# Neural-network predictions for known or invented materials

Ge$_2$Zn$_3$O$_7$ [No. 15] was studied in ML-r2SCAN meta-GGA, where its modulus of rigidity (G) equals 39 GPa.